Output of a DFT surrogate:

ML-r2SCAN with HSE06 band edges predicts that Be on Se's site in Li2BeGeSe4 (I-4) (in the growth that favours it most) (remark: further charges may be stable) has a defect formation energy E^f for a mid-gap Fermi level of 3.33 eV.

ML-r2SCAN with HSE06 band edges gives silicon replacing aluminum (Si_Al) in trigonal Sr3Al3Ge2SbO14 (P321) (under the most favorable growth conditions for the defect) (remark: further charges may be stable) a defect formation energy E^f for a mid-gap Fermi level of -0.30 eV.

an ML model of the study of a defect (r2SCAN, against HSE06's band edges) gives a silicon interstitial defect (Si_i) in cubic In4GeS4 (Pa-3) (remark: further charges may be stable) an E_form (mid-gap Fermi level, growth conditions favoring the defect) of 1.54 eV.

ML-r2SCAN with HSE06 band edges gives Mg on La's site in La3SbO3 (C2/m) (in the growth that favours it most) (remark: further charges may be stable) a defect formation energy E^f for a mid-gap Fermi level of 0.48 eV.

ML-r2SCAN+rVV10 with HSE06 band edges gives N on S's site in Rb2Sc2SeS11 (Fmmm) (in the growth that favours it most) (remark: further charges may be stable) a defect formation energy E^f for a mid-gap Fermi level of 2.87 eV.

ML-r2SCAN+rVV10 with HSE06 band edges gives a hydrogen interstitial defect (H_i) in monoclinic As2Se2S (C2/m) (under the most favorable growth conditions for the defect) (remark: further charges may be stable) a defect formation energy E^f for a mid-gap Fermi level of 1.11 eV.

ML-r2SCAN+rVV10 with HSE06 band edges gives Ho on Hg's site in MgHg2BeTe4 (I-42m) (in the growth that favours it most) (remark: further charges may be stable) a defect formation energy E^f for a mid-gap Fermi level of 1.33 eV.

ML-r2SCAN with HSE06 band edges gives a tin-on-oxygen antisite (Sn_O) in orthorhombic Sn3O4 (tritin tetroxide) (Pbam) (under the most favorable growth conditions for the defect) (remark: further charges may be stable) a defect formation energy E^f for a mid-gap Fermi level of 3.00 eV.

ML-r2SCAN with HSE06 band edges gives magnesium replacing gallium (Mg_Ga) in cubic ordered Ga0.75Al0.25N (P-43m) (under the most favorable growth conditions for the defect) (remark: further charges may be stable) a defect formation energy E^f for a mid-gap Fermi level of 0.89 eV.

ML-r2SCAN with HSE06 band edges predicts that germanium replacing antimony (Ge_Sb) in tetragonal MgSb2O4 (P4_2/mbc) (under the most favorable growth conditions for the defect) (remark: further charges may be stable) has a defect formation energy E^f for a mid-gap Fermi level of 1.33 eV.

ML-r2SCAN with HSE06 band edges predicts that Dy on the Ag site in AgAsGa2SeTe (P-1) (Δμ at the growth limit of lowest defect ΔH_f) (remark: further charges may be stable) has a defect formation energy E^f for a mid-gap Fermi level of 2.20 eV.

ML-r2SCAN with HSE06 band edges predicts that magnesium replacing lithium (Mg_Li) in cubic Li2O (lithia) (Fm-3m) (under the most favorable growth conditions for the defect) (remark: further charges may be stable) has a defect formation energy E^f for a mid-gap Fermi level of 0.29 eV.